# Output of a DFT surrogate

Task: estimate the ML-r²SCAN+rVV10 result for the cubic PbTiO3(100)/orthorhombic YFeO3(100) interface (remark: this method failed a lab check).
Answer: ideal work of separation (W_sep) 2.0 J/m^2

Task: estimate the ML-r²SCAN+rVV10 result for P63/mmc Ti2AlC(0001) on I41/amd NbBO4(110), fit 2 (remark: this method failed a lab check).
Answer: ideal work of separation (W_sep) 3.7 J/m^2